Surrogate-model predictions

RuB2(001) grown on BaI2(001) by surrogate r²SCAN+rVV10 (remark: this method failed a lab check: work of separation) -> ideal work of separation (W_sep) 1.03 J/m2
Ba3Nb2O8(0001) grown on YVO4(110) by surrogate r²SCAN+rVV10 -> ideal work of separation (W_sep) 0.8 J/m2
Re(10-10) grown on Ta3B2(111) by surrogate r²SCAN+rVV10 -> ideal work of separation (W_sep) 5.98 J/m2
Ge(110) grown on AgIn5Se8(001) by surrogate r²SCAN+rVV10 -> ideal work of separation (W_sep) 0.54 J/m2
Fm-3m Rh(100) on P63/mcm Hf5Ge3(10-10) by surrogate r²SCAN+rVV10 -> ideal work of separation (W_sep) 5.73 J/m2
Ca4As2O(101) grown on BeO(10-10) by surrogate r²SCAN+rVV10 -> ideal work of separation (W_sep) 1.26 J/m2
Ta(111) grown on NbSe2(0001) by surrogate r²SCAN+rVV10 -> ideal work of separation (W_sep) 2.55 J/m2
LaPb3(110) grown on LaZn5(11-21) by surrogate r²SCAN+rVV10 -> ideal work of separation (W_sep) 1.65 J/m2
BaSnF6(01-12) grown on CuBSe2(110) by surrogate r²SCAN+rVV10 -> ideal work of separation (W_sep) 0.45 J/m2
NbAs2(20-1) grown on PdGe(101) by surrogate r²SCAN+rVV10 -> ideal work of separation (W_sep) 1.92 J/m2
MgPd(100) grown on BaTiF6(10-10) by surrogate r²SCAN+rVV10 (remark: this method failed a lab check: work of separation) -> ideal work of separation (W_sep) 0.79 J/m2
Ni(110) grown on SrP(10-10) by surrogate r²SCAN+rVV10 (remark: this method failed a lab check: work of separation) -> ideal work of separation (W_sep) 2.59 J/m2